Rough figures, taken from calculations and perturbed at random

- sapphire (Al2O3), C–H complex (C_Al–H_i): approximate HSE06 (remark: C_Al–H_i(-2) has rearranged away from the named sites) binding energy Eb for (C_Al-H_i)^2- from C_Al^- + H_i^- (positive if bound) 3.43 eV
- zinc-blende GaAs (F-43m), As on Ga's site next to Cu on Ga's site: approximate HSE06 binding energy Eb for (As_Ga-Cu_Ga)^+ from As_Ga^2+ + Cu_Ga^- (positive if bound) 0.63 eV
- 4H-SiC (P63mc), P–vacancy complex (P_Si–V_C): approximate HSE06 binding energy Eb for (P_Si-V_C)^2+ from P_Si^+ + V_C^+ (positive if bound) 0.11 eV
- wurtzite AlN (P63mc), Ca on Al's site next to Sc on Al's site: approximate HSE06 binding energy Eb for (Ca_Al-Sc_Al)^- from Ca_Al^- + Sc_Al^0 (positive if bound) -0.24 eV